Rough figures, taken from calculations and perturbed at random.

For I41/amd Mg2NF(001) on C2/m BiS2(10-1), approximate r2SCAN+rVV10 with HSE06 band edges gives the valence band offset ΔE<sub>v</sub> (positive if lower in the substrate) as about 0.2 eV.
For a system consisting of the tetragonal BaO<sub>2</sub> (001)/rhombohedral SnSb<sub>2</sub>Te<sub>4</sub> (0001) interface, the approximate r2SCAN+rVV10 with HSE06 band edges valence band offset ΔE<sub>v</sub> (positive if lower in the substrate) is -1.1 eV.
Property: valence band offset ΔE<sub>v</sub> (positive if lower in the substrate); system: the tetragonal KInTe<sub>2</sub> (110)/trigonal Mg<sub>3</sub>Nb<sub>6</sub>O<sub>11</sub> (10-10) interface; approximate r2SCAN+rVV10 with HSE06 band edges value: about -0.69 eV.
Applied to the cubic AlP (110)/rhombohedral ZnPtF<sub>6</sub> (01-12) interface, approximate r2SCAN+rVV10 with HSE06 band edges gives the valence band offset ΔE<sub>v</sub> (positive if lower in the substrate) as 1.18 eV.
